Estimated by a model fitted to DFT

Task: estimate the ML-predicted hybrid DFT (HSE06) result for tin hopping between interstitial positions in aluminium arsenide [F-43m, No. 216] (zinc-blende, 2+ charge state).
Answer: migration barrier 1.52 eV

Task: estimate the surrogate DFT (r2SCAN) result for arsenic hopping between interstitial positions in hafnium(IV) silicate [I41/amd, No. 141] (zircon-type, 1+ charge state).
Answer: migration barrier 0.73 eV

Task: estimate the ML-hybrid DFT (HSE06) result for O on P's site next to interstitial Na in zinc-blende InP [F-43m].
Answer: binding energy of the complex (O_P[+] + Na_i[+] ⇌ (O_P-Na_i)[2+], energy cost of separating the pair) -0.16 eV

Q: What does estimated hybrid DFT (HSE06) give for a hydrogen–vacancy defect pair (H_i–V_Si) in quartz (silicon(IV) oxide) [P3221, No. 154] (remark: shallow levels aren't counted)?
A: The E(−/2−) - E_VBM is 4.89 eV.

Q: What does estimated hybrid DFT (HSE06) give for a lanthanum–iron defect pair (LaGa–FeGa) in CuAu-I ordered In0.5Ga0.5As [P-4m2, No. 115] (ordered alloy phase) (remark: shallow levels aren't counted)?
A: The E(0/−) - E_VBM is 0.37 eV.

Q: What does ML-hybrid DFT (HSE06) give for a zinc–tin defect pair (ZnSi–SnSi) in beta-trisilicon tetranitride [P63/m, No. 176] (remark: shallow levels aren't counted)?
A: The E_CBM - E(2−/4−) is 0.79 eV.

Task: estimate the ML-estimated hybrid DFT (HSE06) result for Li on Si's site next to interstitial Cr in Si2N2O [Cmc21].
Answer: binding energy of the complex (neutral pair from neutral constituents, energy cost of separating the pair) 5.75 eV

Q: What does surrogate hybrid DFT (HSE06) give for a gallium–arsenic defect pair (GaIn–AsO) in cubic diindium trioxide (remark: shallow levels aren't counted)?
A: The E(+/0) - E_VBM is 2.13 eV.

Q: What does ML-hybrid DFT (HSE06) give for an indium–silver defect pair (InSi–AgSi) in diamond cubic elemental silicon [Fd-3m, No. 227]?
A: The binding energy of the complex (n-type limit, EF = Ec, energy cost of separating the pair) is 0.49 eV.

Q: What does surrogate hybrid DFT (HSE06) give for a calcium–beryllium defect pair (CaAl–BeAl) in sapphire (aluminum(III) oxide) (remark: shallow levels aren't counted)?
A: The E(−/2−) - E_VBM is 2.12 eV.

Q: What does estimated hybrid DFT (HSE06) give for a sulfur–aluminum defect pair (SN–AlB) in h-boron nitride [P63/mmc, No. 194] (remark: shallow levels aren't counted)?
A: The E(0/−) - E_VBM is 3.84 eV.

Q: What does surrogate hybrid DFT (HSE06) give for a boron–gold defect pair (BSi–AuSi) in 3C-carborundum [F-43m, No. 216] (remark: shallow levels aren't counted)?
A: The E(2−/3−) - E_VBM is 2.05 eV.

Q: What does estimated hybrid DFT (HSE06) give for a chlorine–gallium defect pair (Cl_i–Ga_Zr) in monoclinic zirconium(IV) oxide (remark: shallow levels aren't counted)?
A: The E(+/0) - E_VBM is 1.14 eV.

Q: What does ML-DFT (r2SCAN) give for fluorine hopping between interstitial positions in gallium mononitride [P63mc, No. 186] (wurtzite, 1+ charge state)?
A: The migration barrier is 1.63 eV.

Q: What does ML-hybrid DFT (HSE06) give for a copper–aluminum defect pair (Cu_i–Al_Hf) in monoclinic hafnium(IV) oxide?
A: The binding energy of the complex (Al_Hf[−] + Cu_i[−] ⇌ (Al_Hf-Cu_i)[2−], energy cost of separating the pair) is 0.47 eV.

Q: What does surrogate hybrid DFT (HSE06) give for an oxygen–manganese defect pair (ON–MnAl) in wurtzite aluminium nitride?
A: The binding energy of the complex (p-type limit, EF = Ev, energy cost of separating the pair) is -1.17 eV.